Estimates for ideal, clean interfaces

According to ML-estimated r2SCAN+rVV10, YGe3(010) (Cmcm) grown on TiSb2(101) (I4/mcm) has a work of separation of 1.91 J/m².

According to ML-estimated r2SCAN+rVV10, R3m Sb2TeSe2(0001) on I222 Ag2BaSnSe4(010) has a work of separation of 0.24 J/m².

At the ML-estimated r2SCAN+rVV10 level, Fm-3m Rh(111) on Fm-3m Ac(111) shows a work of separation of 3.89 J/m².

At the ML-estimated r2SCAN+rVV10 level, Nb(110) (Im-3m) grown on Al(100) (Fm-3m) shows a work of separation of 4.1 J/m².

At the ML-estimated r2SCAN+rVV10 level, Fm-3m TiN(100) on I-42m Cu2HgSiTe4(110) (remark: this method failed a lab check: work of separation) shows a work of separation of 0.81 J/m².

At the ML-estimated r2SCAN+rVV10 level, Ti5Te4(110) (I4/m) grown on CdSnAs2(110) (I-42d) (remark: this method failed a lab check: work of separation) shows a work of separation of 0.74 J/m².

According to ML-estimated r2SCAN+rVV10, I4/m Ti4O5(001) on Pnnm FeP2(010) (remark: this method failed a lab check: work of separation) has a work of separation of 2.06 J/m².

According to ML-estimated r2SCAN+rVV10, Ga(111) (Cmce) grown on CsO(011) (Immm) (remark: this method failed a lab check: work of separation) has a work of separation of 0.42 J/m².

At the ML-estimated r2SCAN+rVV10 level, W2B(001) (I4/mcm) grown on Ir(100) (Fm-3m) shows a work of separation of 7.55 J/m².

According to ML-estimated r2SCAN+rVV10, HgI2(001) (P4_2/nmc) grown on As2S3(010) (P2_1/c) has a work of separation of 0.21 J/m².

At the ML-estimated r2SCAN+rVV10 level, V(100) (Im-3m) grown on TaIr3(100) (Pm-3m) shows a work of separation of 6.02 J/m².

At the ML-estimated r2SCAN+rVV10 level, HgIn(10-14) (R-3m) grown on Nb(110) (Im-3m) shows a work of separation of 2.44 J/m².

According to ML-estimated r2SCAN+rVV10, In(101) (I4/mmm) grown on La2O2Se(0001) (P-3m1) (remark: this method failed a lab check: work of separation) has a work of separation of 0.61 J/m².

At the ML-estimated r2SCAN+rVV10 level, Fm-3m KBr(100) on P4/nmm LaSF(001) shows a work of separation of 0.24 J/m².

According to ML-estimated r2SCAN+rVV10, SiTe2(10-10) (P-3m1) grown on TiGa3(112) (I4/mmm) has a work of separation of 1.1 J/m².

At the ML-estimated r2SCAN+rVV10 level, Cmcm AgCuS(010) on Pnma PrScO3(100) shows a work of separation of 0.8 J/m².